Estimates from a network trained on simulations for known or invented materials (not calculations):

[ML-r2SCAN] Zr3Ru2Si4 in P-4: intrinsic resistivity at 300 K = 148 μΩ-cm
[ML-r2SCAN] NiHgCa in P63mc, hexagonal: intrinsic resistivity at 300 K = 23 μΩ-cm
[ML-PBEsol with spin–orbit coupling] TiGe in Fm-3m, cubic: intrinsic resistivity at 300 K = 30 μΩ-cm
[ML-r2SCAN] PtNi4Mn in Cmmm, orthorhombic: intrinsic resistivity at 300 K = 6 μΩ-cm
[ML-r2SCAN] Pu5Si3 in I4/mcm, tetragonal: intrinsic resistivity at 300 K = 138 μΩ-cm
[ML-r2SCAN] Zr3InSb2 in P63/mmc, hexagonal: intrinsic resistivity at 300 K = 52 μΩ-cm
[ML-PBEsol] In2LaGe2 in I4/mmm, tetragonal: intrinsic resistivity at 300 K = 36 μΩ-cm
[ML-r2SCAN] Co10Mg9Si15Ge6 in C2/c, monoclinic: intrinsic resistivity at 300 K = 64 μΩ-cm
[ML-PBEsol] HfSc5N5 in C2/m, monoclinic: intrinsic resistivity at 300 K = 18 μΩ-cm
[ML-PBEsol with spin–orbit coupling] Ru6MoSc5 in Immm, orthorhombic: intrinsic resistivity at 300 K = 10 μΩ-cm
[ML-r2SCAN] InTlTe in P3m1, trigonal: intrinsic resistivity at 300 K = 59 μΩ-cm
[ML-r2SCAN] Bi2Sc7Ba14C15 in Cm, monoclinic: intrinsic resistivity at 300 K = 134 μΩ-cm
[ML-PBEsol with spin–orbit coupling] TiGeSe in P4/nmm, tetragonal: intrinsic resistivity at 300 K = 33 μΩ-cm
[ML-PBEsol] CrMn2 in P4/nmm, tetragonal: intrinsic resistivity at 300 K = 47 μΩ-cm
[ML-r2SCAN] MgNiGe in Pnma: intrinsic resistivity at 300 K = 19 μΩ-cm
[ML-PBEsol] InZrHfC in R3m, rhombohedral: intrinsic resistivity at 300 K = 13 μΩ-cm